Estimates, from a fitted model

# ML-estimated phonon thermal conductivity [W/(m K)]; ML-estimated ΔH_f [eV/atom]; ML-estimated thermal conductivity [W/(m K)]; ML-estimated bulk modulus B [gigapascals]; ML-estimated Debye temperature [K]
Nb0.86Ta0.95Cs0.05Sb: 4.63, -0.29, 7.8, 104, 237
SiSnTe3: 0.91, -0.23, 1.27, 25.8, 149
Cu2HgSiSe4: 0.86, -0.37, 1.04, 68, 220
CaBe2Bi2: 5.8, -0.25, 6.0, 52, 241
OsSn3: 2.20, -0.06, 10.1, 110, 258
TaCoPb: 6.7, -0.02, 6.4, 150, 286
CaTe0.95Mg0.05Se3: 0.87, -0.88, 0.77, 31.1, 193
LuNi0.9Co0.1Sb: 4.02, -0.89, 2.99, 106, 312
AlAuP3: 5.1, -0.35, 4.10, 92, 325
In2CoO4: 14.0, -1.75, 7.8, 177, 421
Sr2OSe: 4.73, -2.67, 4.14, 59, 268
RhSi0.1Sb2Te0.9: 1.76, -0.37, 2.30, 86, 230
KGa0.8Al0.2Te2: 0.77, -0.84, 0.90, 19.4, 162
ZrTeSe (P-3m1): 2.96, -1.26, 3.20, 34.2, 200
Na1.4K0.6AgSb: 0.73, -0.38, 0.89, 22.8, 189
Yb0.893Eu0.047Fe4Sb12.07: 1.23, -0.20, 1.51, 89, 286
CuNaSe2: 1.11, -0.59, 1.09, 30.2, 200
TiZnSn: 4.93, -0.31, 12.1, 92, 344
LaCAs2.96Al0.04: 2.09, -0.41, 3.07, 60, 246
LuNiSn2: 2.89, -0.57, 22.1, 94, 246
Ta0.162Cr0.648CoSb: 3.41, -0.20, 3.63, 128, 345
YbSr2Sb2: 1.55, -1.20, 1.37, 40.3, 197
SrBe2Sb2: 7.3, -0.46, 6.7, 54, 297
MnNbAl8: 4.78, -0.25, 11.3, 114, 528
YbTm2As2: 3.89, -1.39, 2.07, 75, 234